# Output of a DFT surrogate for known or invented materials

With ML-r²SCAN, we obtain for LaIr4Zn8 (I4/mmm) an interband ε_2 at 0.5 eV of 82.
With ML-r2SCAN+rVV10, we obtain for Zr2N (R-3m) an interband ε_2 at 0.5 eV of 39.2.
Calculations on ThZr5Ni2 (P21/m) with ML-r²SCAN yield an interband ε_2 at 0.5 eV of 108.
With ML-r2SCAN+rVV10, we obtain for Hf5Ag2O2 (C2/m) an interband ε_2 at 0.5 eV of 43.7.
Calculations on La2Ir3NiGe4 (P-4m2) with ML-r²SCAN yield an interband ε_2 at 0.5 eV of 69.
With ML-r²SCAN, we obtain for LaScZn4 (P6/mmm) an interband ε_2 at 0.5 eV of 46.
Calculations on Sr2Rh2Cu (Immm) with ML-r²SCAN yield an interband ε_2 at 0.5 eV of 27.8.
With ML-r²SCAN, we obtain for Pd12PtY3 (P4/mmm) an interband ε_2 at 0.5 eV of 68.
Calculations on Ca7Al10 (R-3m) with ML-r²SCAN yield an interband ε_2 at 0.5 eV of 65.
With ML-r²SCAN, we obtain for Sr7LaH12Pd24 (I4/mmm) an interband ε_2 at 0.5 eV of 42.4.
Calculations on Dy2NH2 (P-3m1) with ML-r²SCAN yield an interband ε_2 at 0.5 eV of 5.0.
Calculations on La8AlZn3Ir9Rh3 (R3m) with ML-r²SCAN yield an interband ε_2 at 0.5 eV of 63.
With ML-r²SCAN, we obtain for SrTaMn3SbPd15 (Cm) an interband ε_2 at 0.5 eV of 66.
With ML-r²SCAN, we obtain for Nb3MoMn2 (P4/mmm) an interband ε_2 at 0.5 eV of 90.
With ML-r2SCAN+rVV10, we obtain for Y8AsTe4S3 (R-3m) an interband ε_2 at 0.5 eV of 34.0.
Calculations on SrCaMg2Cu3Au3 (Cmcm) with ML-r²SCAN yield an interband ε_2 at 0.5 eV of 94.